Neural-network predictions for possibly hypothetical materials

amorphous Si$_{0.87}$Ta$_{0.07}$Al$_{0.06}$O$_{1.534}$N$_{0.314}$ / ML-DFT-r2SCAN (remark: a learned potential made the glass) / predicted band gap (tail states included) 3.04 eV
AlNbB$_3$ (#63) / ML-DFT-r2SCAN / ΔH$_f$ -0.50 eV/atom
Pr$_2$Si$_2$O$_7$ (#227) / ML-DFT-HSE06 (remark: 4f levels left out) / predicted bandgap 5.35 eV
Mg$_2$Sc$_4$CN (#164) / ML-DFT-r2SCAN / plasma energy 2.84 eV
HgZnSe (Hg content 50%)/InP heterojunction on a (110) InP substrate / ML-HSE06 with spin–orbit coupling (remark: this method failed a lab check) / hole barrier from Hg$_{0.5}$Zn$_{0.5}$Se into InP -0.03 eV
Be$_{21}$Zn$_{11}$Ag$_3$W$_{14}$(0001) (#194) / ML-DFT-PBEsol / surface energy σ 1.49 J/m^2
Mg$_2$GaSbN$_4$ (#31), substitutional Zn on the Ga site / ML-r2SCAN with HSE06 band edges (remark: further charges may be stable) / E(1−/0) - E$_{VBM}$ 0.86 eV
Ag$_2$CdGeTe$_4$(100) (#82) / ML-RPBE / hydrogen adsorption energy calculated with the RPBE functional 0.57 eV
two-layer CrO$_3$ / ML-r2SCAN+rVV10 (remark: this method failed a lab check) / work of adhesion 0.283 J/m^2
Pd$_3$Mn/a-SiO$_2$ interface / ML-DFT-r2SCAN (remark: a learned potential made the glass) / work of separation W$_{sep}$ without relaxation 0.46 J/m^2
C18H17N3 (P-1) / ML-r2SCAN+rVV10 / predicted bandgap 2.62 eV
Na6UO6 (R-3) / ML-DFT-r2SCAN / CBM effective mass 32 mₑ
CuAu(101)/HfC(001) interface / ML-r2SCAN+rVV10 (remark: this method failed a lab check) / interfacial work of separation 2.22 J/m^2
Pd$_2$CuGa$_6$ (#164), Pd vacancy (V$_{Pd}$) diffusion, path: the easiest / ML-r2SCAN on a learned potential's paths / E$_m$ 1.69 eV
ScTiAu$_6$ (#25) / ML-DFT-r2SCAN / ΔH$_f$ -0.53 eV/atom
Nb3Ga2 on AlGaAs2(110) / ML-r2SCAN with HSE06 band edges (remark: this method failed a lab check) / Schottky barrier height for electrons 0.75 eV
Y(0001)/LaAlO$_3$(10$\bar{1}$4) interface / ML-r2SCAN+rVV10 (remark: this method failed a lab check) / interfacial work of separation 1.92 J/m^2
Ca$_3$In$_2$As$_4$(001) (#58), from the bulk band edges / ML-DFT-HSE06 / IP 3.76 eV
CoAl(110)/CaO(001) interface / ML-r2SCAN+rVV10 with HSE06 band edges / Schottky barrier height for electrons 2.87 eV
WS$_2$ (#194), substitutional N on the S site, in the growth that favours it most / ML-r2SCAN+rVV10 with HSE06 band edges (remark: further charges may be stable) / defect formation energy at mid-gap 0.86 eV
Zn$_2$InNS$_2$ (#36) / ML-r2SCAN+rVV10 / bulk elastic modulus 97 GPa
amorphous S16Se84 / ML-r2SCAN+D3 (remark: a learned potential made the glass) / E$_{form}$ 0.08 eV/atom
Ca$_2$BiAlSe$_5$ (#36) / ML-r2SCAN and r2SCAN+rVV10 / high-frequency dielectric constant 7.48
ZrGaAl (#187) / ML-DFT-r2SCAN / plasma energy 2.55 eV
Sr$_2$CoRuO$_6$ (#14) / ML-r2SCAN+U / CBM effective mass 2.55 mₑ
amorphous Se59Sc41 oxide / ML-DFT-r2SCAN (remark: a learned potential made the glass) / E$_{form}$ -2.24 eV/atom
CsNiTeO6 (Immm) / ML-DFT-r2SCAN / CBM effective mass 2.53 mₑ
Ca$_5$SrO$_6$ (#12), H interstitial defect / an ML model of the study of a defect (r2SCAN, against HSE06's band edges, with one trapped carrier's self-interaction removed) (remark: further charges may be stable) / formation energy of the defect with the Fermi level at mid-gap, under growth conditions that favour it 1.42 eV
O-doped W at 900 K / ML-DFT-r2SCAN / ΔG$_{seg}$ (bulk → GB) -3.11 eV
FeSe2 (Pnnm), N on Se's site / ML-r2SCAN with HSE06 band edges (remark: further charges may be stable) / E(0/1+) - E$_{VBM}$ 0.57 eV
CuBF$_4$ (#61), substitutional Mn on the Cu site, in the growth that favours it most / ML-r2SCAN with HSE06 band edges (remark: further charges may be stable) / defect formation energy at mid-gap 1.75 eV
Pt(100)/cubic CdS(110) / ML-r2SCAN+rVV10 (remark: this method failed a lab check) / interfacial work of separation 2.07 J/m^2